Approximate values from a learned model (not calculations)

[ML-r2SCAN meta-GGA] NaHTeOF4 in P21, No. 4: predicted rate of change of the minimum vertical gap with the natural logarithm of volume = 0.09 eV
[ML-r²SCAN+U] Ca6MgMn11Si4O36 in P-1, No. 2: predicted rate of change of the minimum vertical gap with the natural logarithm of volume = -2.39 eV
[ML-r2SCAN meta-GGA] Ca4OF6 in P42/nmc, No. 137: predicted rate of change of the minimum vertical gap with the natural logarithm of volume = -5.13 eV
[ML-r²SCAN+rVV10] Li12H11ClO in Cc, No. 9: predicted rate of change of the minimum vertical gap with the natural logarithm of volume = -0.29 eV
[ML-r²SCAN+rVV10] Cd4SiGeTe4S12 in P21/m: predicted rate of change of the minimum vertical gap with the natural logarithm of volume = 1.44 eV
[ML-r2SCAN meta-GGA] Na5Sm4Si4O16F in I-4, No. 82 (remark: 4f levels left out): predicted rate of change of the minimum vertical gap with the natural logarithm of volume = -6.83 eV
[ML-r2SCAN meta-GGA] Cs3Al2F9 in P63/mmc, No. 194: predicted rate of change of the minimum vertical gap with the natural logarithm of volume = -5.27 eV
[ML-r2SCAN meta-GGA] Hf3Pt4Ge4 in I-42m, No. 121: predicted rate of change of the minimum vertical gap with the natural logarithm of volume = -1.95 eV
[ML-r2SCAN meta-GGA] Zn2(NbO4)(OH) in P-1, No. 2: predicted rate of change of the minimum vertical gap with the natural logarithm of volume = 1.96 eV
[ML-r²SCAN+rVV10] Bi2MnSnS6 in Pc, No. 7: predicted rate of change of the minimum vertical gap with the natural logarithm of volume = 2.15 eV
[ML-r2SCAN meta-GGA] CaSO3 in P21/c: predicted rate of change of the minimum vertical gap with the natural logarithm of volume = -0.35 eV
[ML-r2SCAN meta-GGA] CdSnO3 in Cmcm: predicted rate of change of the minimum vertical gap with the natural logarithm of volume = -7.60 eV